Task: estimate the ML-r2SCAN+U result for CoVSnO3 [Cm].
Answer: ferromagnetic stabilization energy relative to the lowest competing magnetic order -36 meV per magnetic atom